{"compound": "Cd1 Hg1 O7 Ta1 Zn3", "space_group": "P-1, #2", "method": "ML-HSE06", "clamped-ion dielectric permittivity ε(∞)": 4.29}
{"compound": "LaHfNb5ZnO17", "space_group": "P-1", "method": "ML-HSE06", "clamped-ion dielectric permittivity ε(∞)": 4.74}
{"compound": "magnesium cadmium oxide (MgCdO2)", "space_group": "P4/mmm, #123", "method": "ML-HSE06", "clamped-ion dielectric permittivity ε(∞)": 4.10}
{"compound": "tungsten vanadium oxide (WVO4)", "space_group": "C2/m, #12", "method": "ML-HSE06", "clamped-ion dielectric permittivity ε(∞)": 5.61}
{"compound": "Cd1 Hg1 In1 O14 Tl2 V3", "space_group": "C2/m, #12", "method": "ML-r2SCAN", "ion-clamped dielectric constant (r²SCAN)": 4.64}
{"compound": "Al1 Au1 S1 Se1", "space_group": "I2_12_12_1, #24", "method": "ML-r2SCAN and HSE06", "clamped-ion dielectric permittivity ε(∞)": 5.93}
{"compound": "Br3 Ge1 Tl1", "space_group": "Pnma, #62", "method": "ML-r2SCAN and r2SCAN+rVV10", "clamped-ion dielectric permittivity ε(∞)": 5.70}
{"compound": "cesium copper molybdenum oxide (CsCuMo3O10)", "space_group": "Pna2_1, #33", "method": "ML-HSE06", "clamped-ion dielectric permittivity ε(∞)": 4.68}
{"compound": "Ga2 Ge1 Te1", "space_group": "I-42d, #122", "method": "ML-r2SCAN and r2SCAN+rVV10", "clamped-ion dielectric permittivity ε(∞)": 13.7}
{"compound": "Cl2 F1 N3 Sr6", "space_group": "P-3m1, #164", "method": "ML-HSE06", "clamped-ion dielectric permittivity ε(∞)": 4.06}
{"compound": "Ac1 Mo2 O12 Rb1 Zr2", "space_group": "Pc, #7", "method": "ML-r2SCAN", "clamped-ion dielectric permittivity ε(∞)": 4.11}
{"compound": "Ca2ZrTiSi2O10", "space_group": "P-1", "method": "ML-PBE0", "clamped-ion dielectric permittivity ε(∞)": 3.48}
{"compound": "barium cerium oxide (Ba2Ce2O7)", "space_group": "Imma, #74", "method": "ML-HSE06", "clamped-ion dielectric permittivity ε(∞)": 4.23}
{"compound": "magnesium zinc tin oxide (MgZnSnO4)", "space_group": "Imma, #74", "method": "ML-r2SCAN", "clamped-ion dielectric permittivity ε(∞)": 3.63}
{"compound": "Au2 O4 P1 Rb1", "space_group": "I-42d, #122", "method": "ML-r2SCAN", "clamped-ion dielectric permittivity ε(∞)": 3.33}
{"compound": "magnesium tantalum vanadium oxide (Mg2Ta2VO8)", "space_group": "C2/c, #15", "method": "ML-HSE06", "clamped-ion dielectric permittivity ε(∞)": 4.06}
{"compound": "Ag8 Ba3 Ge4 S16 Sr1", "space_group": "I-4, #82", "method": "ML-r2SCAN", "ion-clamped dielectric constant (r²SCAN)": 6.04}
{"compound": "C19H15NOS2", "space_group": "P2/m, #10", "method": "ML-r2SCAN", "ion-clamped dielectric constant (r²SCAN)": 3.27}
{"compound": "KNO3", "space_group": "R-3c", "method": "ML-r2SCAN", "ion-clamped dielectric constant (r²SCAN)": 2.20}
{"compound": "zirconium chromium nitride (Zr3CrN6)", "space_group": "Iba2, #45", "method": "ML-r2SCAN", "ion-clamped dielectric constant (r²SCAN)": 11.2}
{"compound": "Bi2 Na2 O15 Re2 Ti2", "space_group": "I4_1/a, #88", "method": "ML-HSE06", "clamped-ion dielectric permittivity ε(∞)": 4.61}
{"compound": "beryllium cobalt oxide (Be19CoO20)", "space_group": "P4_2/mmc, #131", "method": "ML-PBEsol+U, on the structure from r2SCAN+U", "clamped-ion dielectric permittivity ε(∞)": 3.22}
{"compound": "SrCa2Cd3S6", "space_group": "R-3m", "method": "ML-r2SCAN", "clamped-ion dielectric permittivity ε(∞)": 5.56}
{"compound": "TeF4 (tellurium tetrafluoride)", "space_group": "C2/c, #15", "method": "ML-r2SCAN+rVV10 and HSE06", "clamped-ion dielectric permittivity ε(∞)": 2.67}
{"compound": "Cl1 N3 Tc1", "space_group": "P-6m2, #187", "method": "ML-PBE0", "clamped-ion dielectric permittivity ε(∞)": 4.87}
{"compound": "copper cadmium oxide (Cu2CdO3)", "space_group": "Pmmn, #59", "method": "ML-r2SCAN", "clamped-ion dielectric permittivity ε(∞)": 6.60}
{"compound": "sodium manganese vanadium oxide (NaMnV3O8)", "space_group": "Pna2_1, #33", "method": "ML-HSE06", "clamped-ion dielectric permittivity ε(∞)": 5.20}
{"compound": "radium copper oxide (Ra3Cu2O5)", "space_group": "P-1, #2", "method": "ML-HSE06", "clamped-ion dielectric permittivity ε(∞)": 4.68}
{"compound": "Co1 O7 Sb1 Sr3", "space_group": "I4mm, #107", "method": "ML-HSE06", "clamped-ion dielectric permittivity ε(∞)": 4.17}
{"compound": "zinc palladium oxide (ZnPd3O6)", "space_group": "Cmmm, #65", "method": "ML-HSE06", "clamped-ion dielectric permittivity ε(∞)": 9.9}
{"compound": "barium tungsten oxide (Ba3W2O9)", "space_group": "P2_1/m, #11", "method": "ML-HSE06", "clamped-ion dielectric permittivity ε(∞)": 3.90}
{"compound": "B2 Cs3 O13 Os1 P2", "space_group": "P2_1/c, #14", "method": "ML-HSE06", "clamped-ion dielectric permittivity ε(∞)": 2.74}